Crystal & Symmetry & Functional & Permittivity at 633 nm (ε1) \\
\hline
monoclinic Y$_{3}$SbRu & C2/m & ML-r²SCAN & 6.0 \\
orthorhombic Ca$_{2}$NiRh$_{4}$B$_{4}$ & Fmmm & ML-r²SCAN & -2.7 \\
Cu$_{11}$TmPSe$_{7}$ & Pnma & ML-r²SCAN & 11.5 \\
CaNiAgAs & P4/nmm & ML-r²SCAN & -4.8 \\
BaSrMg4 & F-43m & ML-r²SCAN & -10.5 \\
rhombohedral Sr$_{2}$Cu$_{3}$Sb & R$\bar{3}$m & ML-r²SCAN & -1.3 \\
monoclinic La$_{3}$Hf$_{6}$Zr$_{26}$Zn$_{7}$Rh$_{4}$ & C2/m & ML-r²SCAN & -3.4 \\
AlGaRuAu2 & P4/mbm & ML-r²SCAN & 4.5 \\
triclinic La$_{6}$AlZnSnRh & P1 & ML-r²SCAN & -3.5 \\
Pd2NbW & Fm-3m & ML-r²SCAN & -7.8 \\
Fe$_{2}$USiC & P$\bar{6}$m2 & ML-r²SCAN & 2.8 \\
rhombohedral Y$_{3}$SrNi$_{8}$ & R3m & ML-r²SCAN & -5.5 \\
tetragonal LaAu$_{2}$Si$_{2}$ & I4/mmm & ML-r²SCAN & 4.4 \\
orthorhombic TiCu$_{5}$Al$_{6}$ & Cmmm & ML-r²SCAN & -5.3 \\
cubic Zr$_{2}$TaGa & Fm$\bar{3}$m & ML-r²SCAN & 4.7 \\
tetragonal YPd$_{5}$Bi$_{2}$ & I4/mmm & ML-r²SCAN & -2.1 \\
rhombohedral NiSnGe$_{2}$Te$_{4}$ & R$\bar{3}$m & ML-r2SCAN+rVV10 & -4.4 \\
trigonal Ca$_{6}$IrAu & P$\bar{3}$1c & ML-r²SCAN & -7.7 \\
tetragonal TiRh$_{4}$Bi$_{2}$Ge & P4/mmm & ML-r²SCAN & 4.2 \\
orthorhombic CaAg$_{4}$Sc & Pmma & ML-r²SCAN & -8.2 \\
cubic Cd$_{2}$Mn$_{3}$P & I$\bar{4}$3m & ML-r²SCAN & -1.0 \\
tetragonal BaCu$_{2}$ & I4$_{1}$/amd & ML-r²SCAN & -6.5 \\
Cu3Na5 & Cmcm & ML-r²SCAN & -10.9 \\
La6Ir2GaSe3 & C2/m & ML-r2SCAN+rVV10 & 4.5 \\